Please note that all values here are machine-learned estimates of the indicated method's results, not actual calculations or measurements. Some random noise has been added.

Estimated HSE06 predicts the binding energy (cost of moving the two defects far apart, all species neutral) for one Ag atom in an interstitial position and F at an interstitial site in adjacent positions in the silicon lattice to be 0.6 eV.
For a system consisting of the first-neighbour pair formed by the H-on-N substitution and Pd occupying one B site in BN (F-43m), the estimated HSE06 neutral-pair binding energy is about 5.3 eV.
With estimated HSE06, the complex binding energy (sum of the two neutral formation energies minus that of the neutral pair) for a single Au interstitial as a nearest neighbour of one Ti atom in place of a host Si atom in silicon is 3.1 eV.
Going by estimated r2SCAN, the segregation energy per dopant atom for a single H interstitial at the boundary between Si(110) and a film of VN (remark: an idealized interface) should be -1.89 eV.
System: Ru(0001) in contact with rock salt-type MgO(110) across an interface containing 5.6e14 N atoms per square centimetre (remark: not checked against measurements); functional: estimated r2SCAN; film-substrate work of separation (including relaxation, with the impurity remaining on the surface where it is more stable): 1.55 J/m².
Entry for an interface between Li and SiGe(110) containing the P-on-Si substitution (remark: an idealized interface): estimated r2SCAN bulk-to-interface segregation energy = -1.2 eV.
Turning to Si (Fd-3m) containing the Mn interstitial attached to a monovacancy with three Bi substituted in its first shell, the estimated HSE06 interstitial trapping energy (energy before capture minus energy after, neutral charge states throughout) amounts to 1.40 eV.
Property: relaxed film-substrate work of separation; system: the La(111)/CrB-type VB(101) interface after the addition of 1.25 ML of S (remark: not checked against measurements); estimated r2SCAN value: 1.4 J/m².
In this work, the segregation energy (final minus initial energy as the dopant leaves the semiconductor interior for the best interface site) for interstitial Sc where La meets Si(001) (remark: an idealized interface) at the estimated r2SCAN level is about -1.1 eV.
The short answer is that the estimated HSE06 binding energy (energy released when two neutral defects form a neutral pair) for a defect pair in anatase TiO2 with Zr at a site normally held by Ti next to Ru substituting for Ti is 0.4 eV.
Here the pair stabilization energy (energy saved by combining two neutral defects into a neutral complex) for a pair of adjacent defects in Ge (Fd-3m) comprising an extra Au atom between lattice sites and one B atom in place of a host Ge atom is given by estimated HSE06 as 1.0 eV.
In estimated r2SCAN, the solute segregation energy (energy with the dopant at its preferred interface site less that with it in the semiconductor) associated with the C-on-Ge substitution at the boundary between Ge(110) and a film of ZrGe (FeB type) (remark: an idealized interface) is -0.33 eV.
For the pairwise binding energy for SiGe (F-43m) with the S interstitial sitting right next to substitutional Fe on the Ge site (remark: all defects neutral), the estimated HSE06 value is 1.1 eV.
Estimated HSE06 | the nearest-neighbour pair of an interstitial Na atom and Sc at a site normally held by Ti in rutile TiO2 | binding energy (cost of moving the two defects far apart, all species neutral) | about 3.2 eV
The estimated r2SCAN functional places the interface segregation energy (referenced to the dopant inside the semiconductor, negative if the best interface site attracts it) for Te on the Si sublattice at the plane of contact between Lu5Si3 and Si(001) (remark: an idealized interface) at -2.1 eV.
The predicted neutral binding energy (referenced to the two isolated neutral defects, positive if pairing is favoured) for an empty Hf lattice site and a single Ti atom replacing Hf side by side in HfSiO4 (I41/amd), using estimated HSE06, is 0.12 eV.
Density functional theory with estimated r2SCAN+rVV10 puts the relaxed separation energy per unit area for a layer of Ti(0001) on a substrate of orthorhombic perovskite-type LaScO3(010) with 1.08 ML of S sandwiched between them (remark: this method failed a lab check: a work of adhesion's change between two substrates) at 0.25 J/m2.
If estimated r2SCAN+rVV10 is used for Tl(0001) in contact with B-ended CuAl2-type W2B(001) across an interface containing a sheet density of 8.9e14 H atoms per cm² (remark: this method has passed no lab check, and failed one on pairs that react), the resulting interfacial work of separation (both surfaces relaxed, impurity retained by the one that binds it more strongly) is about 1.0 J/m².
